Machine-learning estimates for known or invented materials

With ML-r2SCAN+rVV10, we obtain for the neutral sulfur vacancy (VS) in Y$_{4}$Sb$_{2}$AsS [P2/m] (sulfur chemical potential at its upper limit) an E$_{f}$ of 5.2 eV.
With ML-r2SCAN, we obtain for a WIr/AlGaSb$_{2}$(001) Schottky contact an energy per unit interface area of 0.8 J m⁻².
With ML-r2SCAN with HSE06 band edges, we obtain for a fluorine atom occupying an oxygen lattice site (FO) in Mn$_{2}$Cr$_{5}$SbO$_{12}$ [P$\bar{1}$] (under the most favorable growth conditions for the defect) (remark: further charges may be stable) a formation energy (E$_{F}$ = E$_{g}$/2) of 0.9 eV.
Calculations on interstitial H in Ca3La2N4 [C2/c] with an ML model of the study of a defect (r2SCAN, against HSE06's band edges) (remark: further charges may be stable) yield a defect formation energy E$_{f}$ (E$_{F}$ at midgap, most favorable chemical potentials) of 0.0 eV.
Calculations on SrCrBC [R$\bar{3}$] with ML-r2SCAN yield a shear modulus G of 54 GPa.
With ML-r2SCAN+U, we obtain for MgMnO$_{4}$ [P$\bar{1}$] a m$_{h}$* of 7 m_0.
Calculations on Cs$_{2}$NaCrF$_{6}$ [Fm$\bar{3}$m] with ML-r2SCAN, quasi-harmonic to first order yield an α$_{V}$/3 at room temperature (r2SCAN) of 28 10⁻⁶/K.
Calculations on a (11$\bar{2}$1) slab of MgScCoAgRu$_{2}$ [P$\bar{6}$2m] with ML-r2SCAN yield a surface energy of 1.6 J m⁻².
With ML-r2SCAN with HSE06 band edges, we obtain for Ir on Si's site in CaMg3SiN4 [I41/a] (in the growth that favours it most) (remark: further charges may be stable) a formation energy (E$_{F}$ = E$_{g}$/2) of 3.8 eV.
With ML-r2SCAN+rVV10, we obtain for Mo(110) on WO3(001) (monoclinic tungsten trioxide structure) (remark: this method failed a lab check) a work of separation of 1.9 J m⁻².
With ML-r2SCAN+rVV10 with HSE06 band edges, we obtain for Ag vacancy in K2AgSbSe4 [Pnn2] (remark: further charges may be stable) an E(0/1-) - E$_{VBM}$ of 0.2 eV.
Calculations on monolayer MoSi2N4 on Ta2Se with ML-r2SCAN+rVV10 with HSE06 band edges (remark: this method failed a lab check) yield a barrier height Φ$_{Bn}$ of 0.3 eV.
Calculations on a Ni$_{3}$W electrode on a-ZrO$_{2}$ with ML-r2SCAN (remark: a learned potential made the glass) yield an unrelaxed work of separation of 2.1 J m⁻².
Calculations on a-SiO$_{2}$/(La,Nb)O$_{x}$/a-HfO$_{2}$ (interlayer with La:Nb = 50:50 and 10.9×10¹⁴ cations cm⁻²) with ML-r2SCAN (remark: a learned potential made the glass; this method failed a lab check; the HfO2 is largely crystalline) yield a ΔVt of -0.37 V.
With ML-r2SCAN with HSE06's shift, we obtain for amorphous Si31Ge34Te35 (remark: a learned potential made the glass; this method failed a lab check) a predicted E$_{Tauc}$ of 0.6 eV.
Calculations on glassy Ge$_{41}$Si$_{12}$Te$_{47}$ with ML-r2SCAN (remark: a learned potential made the glass) yield a static dielectric constant of 23.